Estimated by a model fitted to DFT

When B at a substitutional site next to vanadium at a substitutional site in diamond-cubic Ge (Fd-3m, cubic) is calculated with ML-HSE06, the binding energy (positive if they attract) (Fermi level at the valence band's top) is 0.3 eV.
When a substitutional vanadium impurity at the Si site complexed with a substitutional Ni impurity at the C site in 4H-silicon carbide is calculated with ML-estimated hybrid DFT (HSE06), the binding energy E_b (isolated defects minus complex) for (Ni(C)–vanadium(Si)) (q = -1) from Ni(C) (q = 0) + vanadium(Si) (q = -1) is 1.49 eV.
We ran ML-predicted HSE06 on an interstitial Mn atom next to Hf on the Al sublattice in wurtzite AlN (remark: shallow levels aren't counted) and found that its location of ε(+4/+3) above the valence band edge is 0.16 eV.
When Ag on In's site next to Mg on In's site in bixbyite In2O3 (Ia-3) is calculated with ML-estimated HSE06 (remark: shallow levels aren't counted), the +1/0 level below the conduction band minimum is 2.08 eV.
We ran ML-predicted HSE06 on a H interstitial beside Ti at a W site in 2H-WS2 (P63/mmc) (remark: shallow levels aren't counted) and found that its position of the 0/-1 level above the VBM is 0.12 eV.
We ran estimated HSE06 on B on Hf's site next to Ti on Hf's site in m-HfO2 and found that its binding energy of the complex formed via B_Hf(-2) + Ti_Hf(-2) → B_Hf–Ti_Hf(-4) is -0.3 eV.
We ran ML-predicted HSE06 on a complex of a V_O vacancy and an extra, interstitial Ni atom in rock-salt MgO and found that its binding energy for E_F pinned at mid-gap is 0.76 eV.
When interstitial Li and interstitial C side by side in diamond is calculated with surrogate HSE06 (remark: shallow levels aren't counted), the 0/-1 thermodynamic level below the CBM is 1.87 eV.
When the Hf_Zr-Ni_i pair in monoclinic ZrO2 is calculated with ML-estimated HSE06, the binding energy (positive if they attract) (Hf_Zr(0) + Ni_i(-2) → Hf_Zr–Ni_i(-2)) is 0.14 eV.
We ran ML-HSE06 on C on Si's site next to interstitial Co in SiGe, ordered as zinc blende (the real alloy is random) (remark: shallow levels aren't counted) and found that its thermodynamic +1/0 level above the valence band is 0.85 eV.
We ran ML-predicted HSE06 on the first-neighbour pair formed by an extra F atom between lattice sites and P at a site normally held by O in hexagonal La2O3 (P-3m1) (remark: shallow levels aren't counted) and found that its transition level above valence band (+4/+2) is 2.31 eV.
When N_int^+1 in GeO2 (α-quartz) is calculated with ML-estimated r2SCAN, the migration barrier is 1.32 eV.